Estimated by a model fitted to DFT

Crystal & Method & Work of separation [J m⁻²] \\
\hline
orthorhombic Ag$_3$Sn (100) on cubic SrHg (110) & ML-predicted r²SCAN+rVV10 & 1.5 \\
trigonal NiTe$_2$ (0001) on hexagonal Co (0001) & ML-predicted r²SCAN+rVV10 & 2 \\